ML-HSE06 predicts that N on Se's site in InAsSe3 (space group Pmn21) (remark: further charges may be stable) has a (+1/0) defect level above the top of the valence band of 0.20 eV.
ML-HSE06+SOC predicts that the In0.375Ga0.625As0.8125Sb0.1875/ZnS heterojunction (substrate: InP(001)) (remark: this method failed a lab check) has a valence band offset ΔE_v (positive if lower in ZnS) of 1.27 eV.
ML-r2SCAN gives a dilute In solute in Pt (space group Fm-3m) a solution energy referenced to the solute's elemental chemical potential of -1.69 eV.
ML-HSE06 gives Sr3NaSbO6 (space group R-3c) an estimated bandgap energy of 4.80 eV.
ML-r2SCAN gives a (130)-oriented Ta2Ba2O7 surface (space group Cmcm) an E_vac − E_VBM of 5.24 eV.
an ML model of a dielectric-dependent hybrid+SOC predicts that the β-Al1.5In0.25Ga0.25O3/β-In0.5Al0.5GaO3 heterojunction (substrate: β-Al0.75Ga1.25O3(010)) (remark: this method failed a lab check) has a valence band offset ΔE_v (positive if lower in β-Al0.5In0.5GaO3) of -0.45 eV.
ML-r2SCAN+rVV10 gives a hexagonal ZrB2(11-20)/hexagonal WSe2(0001) stack (remark: this method failed a lab check) a work of interfacial separation of 0.82 J m-2.
ML-r2SCAN gives IrMn3Nb2 (space group R-3m) a bulk modulus K of 158 GPa.
ML-r2SCAN gives a (02-21)-oriented Be3Ag21Al8 surface (space group R3m) an E_ads(O) from r2SCAN of -1.38 eV.
ML-r2SCAN+rVV10 predicts that MnMg3Te4 (space group Pmn2_1) has a bulk modulus K of 39.9 GPa.
ML-HSE06 gives the (112) surface of Rb2PdH4 (space group P42/mnm) (from the bulk band edges) an E_vac − E_VBM of 5.36 eV.
ML-r2SCAN+rVV10 predicts that BeAs2 (space group C2/c) has an ε(0) of 11.6.
ML-r2SCAN gives amorphous Hf45Ta29N26 oxide (remark: a learned potential made the glass) a static k value of 16.8.
ML-r2SCAN with HSE06's shift gives a-Ti0.76Mg0.24O1.76 (remark: a learned potential made the glass; this method failed a lab check) an estimated Tauc-plot optical bandgap of 4.13 eV.
ML-r2SCAN gives a-TiMgBOxNy (Ti:Mg:B = 50:41:9, O:N = 85:15) (remark: a learned potential made the glass) a static k value of 19.0.
ML-r2SCAN predicts that Zn4LiRb4K6H19 (space group C2/m) (remark: without LO-TO splitting) has an ω_max(Γ) of 1612 cm^-1.